A fitted model's guesses for possibly hypothetical materials (not calculations).

We ran ML-r²SCAN+rVV10 on Al1 Ni1 Ti3 Zn3 (P4mm) and found that its volume per atom is 14.5 Å3/atom.